Predictions of a model fitted to DFT for possibly hypothetical materials (not calculations)

Crystal  Space group  Theory  Predicted bandgap [eV]
Zr2CoCu  Amm2  ML-DFT (r2SCAN)  0.00
Na4LiCo3O8  P-1  ML-r²SCAN+U  1.38